Neural-network predictions for possibly hypothetical materials (not first-principles results)

ML-r²SCAN predicts that BaSrCaGe2O7 (P21) has an electron polaron binding of 134 meV.
ML-r²SCAN+rVV10 and r²SCAN gives Rb2Al3GaSe3O3 (Immm) an electron polaron binding of 74 meV.
ML-r²SCAN predicts that Ge3P8C3 (P63/m) has an electron polaron binding of 7 meV.
ML-r²SCAN gives Lu3GaO6 (R-3) an electron polaron binding of 115 meV.
ML-r²SCAN+rVV10 and r²SCAN predicts that Sr3Sn2O7 (P3) has an electron polaron binding of 121 meV.
ML-r²SCAN gives CsCuGeS4 (P42/mnm) an electron polaron binding of 47 meV.
ML-r²SCAN predicts that Mg3O2Cl2 (P21/c) has an electron polaron binding of 121 meV.
ML-r²SCAN predicts that CaCdSi2P4 (I-4) has an electron polaron binding of 18 meV.